# Output of a DFT surrogate for possibly hypothetical materials (not simulated directly)

With ML-r2SCAN, we obtain for YCo2Lu in Cmcm a longitudinal sound speed of 3.89 km/s. Calculations on NiInPaS3 in C2221 with ML-r2SCAN yield a longitudinal sound speed of 3.34 km/s.